The following values are all machine-learning estimates of the named functional's results, rather than calculations or measurements. Some random noise has been added.

Based on ML-predicted HSE06, the pair binding energy (energy of the isolated neutral defects minus that of the neutral pair) for one H atom in place of a host P atom in the first coordination shell of a single In atom replacing Ga in GaP is estimated at about 0.75 eV.
The defect-defect binding energy obtained with ML-predicted HSE06 for Pt on the In sublattice immediately neighbouring the Ga monovacancy in InGaAs2 (remark: all defects neutral) is 0.5 eV.
The ML-predicted HSE06 result for the binding energy (energy released when two neutral defects form a neutral pair) of Br substituting for As immediately neighbouring the Ru interstitial in In0.5Ga0.5As, with In and Ga in alternate (001) planes (the real alloy is mostly random) is about 0.8 eV.
As for a single Mo atom replacing Cu with a single B interstitial as its nearest neighbour in cuprite Cu2O, the binding energy (neutral pair relative to its separate neutral parts, positive if bound) with ML-predicted HSE06 comes out at about 2.6 eV.
In this work, the pairwise binding energy for one N atom in an interstitial position as a nearest neighbour of one Mo atom in place of a host Y atom in bixbyite Y2O3 (remark: all defects neutral) at the ML-predicted HSE06 level is 3.0 eV.
ML-predicted HSE06 | one Ba atom in place of a host Mg atom adjacent to the N-on-O substitution in MgO (Fm-3m) | pair dissociation energy (energy needed to split the neutral pair into isolated neutral defects) | 0.5 eV
In the case of the Bi-on-N substitution immediately neighbouring the Co interstitial in BN (P63/mmc) (remark: all defects neutral), the defect-defect binding energy from ML-predicted HSE06 is about 1.8 eV.
